Surrogate-model predictions

[ML-estimated HSE06] crystalline InGaZnO4, with Ga and Zn ordered in rows, Li on the In sublattice directly beside substitutional S on the O site: energy released by the reaction Li_In(0) + S_O(+4) → Li_In–S_O(+4) = 4.37 eV
[estimated HSE06] m-HfO2, Ca at a Hf site next to Ca on the Hf site: binding energy (positive if they attract) (between neutral defects) = 0.58 eV
[ML-HSE06] bulk hexagonal BN, P on the N sublattice as a nearest neighbour of O at a site normally held by N: stabilization energy of the pair in O_N(+1) + P_N(0) → O_N–P_N(+1) = 0.16 eV
[ML-predicted HSE06] zinc-blende GaAs (F-43m), interstitial Ni beside a Mg atom occupying a Ga site: neutral binding energy = 0.77 eV
[surrogate HSE06] theta-Al2O3, substitutional Be on the Al sublattice next to Ca substituting for Al: reaction energy gain for Be_Al(-1) + Ca_Al(-1) → Be_Al–Ca_Al(-2) = -0.34 eV
[ML-estimated HSE06] wurtzite ZnO, B at a Zn site next to a S_O substitution: binding energy at E_F = the valence band's top = 0.22 eV
[ML-predicted HSE06] diamond cubic Si (Fd-3m), Ge_Si-Pt_Si pair: binding energy (attraction positive) for Ge_Si(0) + Pt_Si(-1) → Ge_Si–Pt_Si(-1) = 0.01 eV
[surrogate HSE06] wurtzite GaN, C substituting for Ga paired with a Nb atom occupying a Ga site: equilibrium binding energy at the valence band's top = -0.24 eV
[ML-estimated HSE06 hybrid DFT] alpha-quartz silica (P3221), vanadium in an interstitial position neighboring S incorporated on the O sublattice: association energy (E_F at the VBM, positive means attraction) = -1.29 eV
[estimated HSE06] In0.5Ga0.5As, with In and Ga in alternate (001) planes (the real alloy is mostly random), Ge occupying one Ga site as a nearest neighbour of an interstitial O atom: binding energy with the Fermi level at the conduction band's bottom = 0.09 eV
[surrogate HSE06] cuprite (Cu2O), nearest-neighbour configuration of a single Al atom replacing Cu and one H atom in an interstitial position: pair binding energy for a Fermi level at the valence band's top = -0.8 eV
[ML-predicted HSE06] 3C-SiC, Ga on C's site next to O on C's site: binding energy evaluated at mid-gap = 1.4 eV